Approximate values from a learned model for real and hypothetical materials (not calculations)

LaScO<sub>3</sub>(100) (Pnma) contacted by Zn(0001) (P6<sub>3</sub>/mmc)
functional: ML-r2SCAN+rVV10 with HSE06 band edges
remark: this method failed a lab check
φ<sub>Bn</sub>: 2.11 eV

Hf<sub>0.73</sub>Al<sub>0.14</sub>B<sub>0.13</sub>O<sub>0.764</sub>N<sub>0.734</sub> glass
functional: ML-r2SCAN with HSE06's shift
remark: a learned potential made the glass; this method failed a lab check
estimated Tauc-plot optical bandgap: 3.45 eV